Neural-network predictions for known or invented materials.

With ML-r²SCAN, we obtain for the Zn/In₂AsP(110) metal-semiconductor junction an interfacial energy γ of 0.58 J/m². With ML-r²SCAN, we obtain for ScIr on ZnTe(110) an interfacial energy γ of 0.51 J/m². With ML-r²SCAN, we obtain for the TaB₂/CdZnTe₂(001) metal-semiconductor junction an interfacial energy γ of 1.27 J/m². Calculations on the La₃Sn₇/CdTe(001) metal-semiconductor junction with ML-r²SCAN yield an interfacial energy γ of -0.44 J/m². Calculations on the Rh/ZnSe(001) metal-semiconductor junction with ML-r²SCAN yield an interfacial energy γ of 1.26 J/m². With ML-r²SCAN, we obtain for the Nb₃Rh/GaN(0001̄) metal-semiconductor junction an interfacial energy γ of 0.77 J/m². With ML-r²SCAN, we obtain for the WZr/InGaP₂(001) metal-semiconductor junction an interfacial energy γ of -0.84 J/m². Calculations on the PtTe₂/In₂AsP(001) metal-semiconductor junction with ML-r²SCAN yield an interfacial energy γ of 0.54 J/m².